crystal & functional & remark & interfacial work of separation [J m⁻²] \\
\hline
rhombohedral LaAlO$_{3}$(11$\bar{2}$0)/cubic P(110), fit 3 & ML-r²SCAN+rVV10 & this method failed a lab check & 1.1 \\
hexagonal Ti$_{5}$Si$_{3}$(10$\bar{1}$0)/orthorhombic Sc$_{2}$S$_{3}$(001) & ML-r²SCAN+rVV10 & this method failed a lab check & 2.1 \\
α-Cr$_{2}$O$_{3}$(01$\bar{1}$2)/monoclinic Te$_{2}$O$_{5}$(001) & ML-r²SCAN+rVV10 & this method failed a lab check & 1.6 \\
cubic Mg$_{2}$Sn(110)/orthorhombic PdS$_{2}$(001) & ML-r²SCAN+rVV10 & this method failed a lab check & 0.7 \\
rock-salt NaI(110)/tetragonal BaS$_{3}$(001), fit 2 & ML-r²SCAN+rVV10 & this method failed a lab check & 0.3 \\
tetragonal BaMoO$_{4}$(101)/rhombohedral Sb(0001) & ML-r²SCAN+rVV10 & this method failed a lab check & 0.3 \\
WC-type ZrTe(10$\bar{1}$0)/orthorhombic Sr$_{2}$In$_{2}$O$_{5}$(100) & ML-r²SCAN+rVV10 & this method failed a lab check & 1.4 \\
I41md TaAs(103) on P-3m1 La2O3(0001) & ML-r²SCAN+rVV10 & this method failed a lab check & 1.2 \\
cubic Si(111)/CsCl-type TbZn(111) & ML-r²SCAN+rVV10 & this method failed a lab check & 3.0 \\
Pm-3m CoAl(110) on Im-3m V(100) & ML-r²SCAN+rVV10 & this method failed a lab check & 4.2 \\
rhombohedral LiNbO$_{3}$(11$\bar{2}$0)/tetragonal MgF$_{2}$(101) & ML-r²SCAN+rVV10 & this method failed a lab check & 1.9 \\
orthorhombic SrHfO$_{3}$(010)/hexagonal CrSb(10$\bar{1}$0) & ML-r²SCAN+rVV10 & this method failed a lab check & 0.8 \\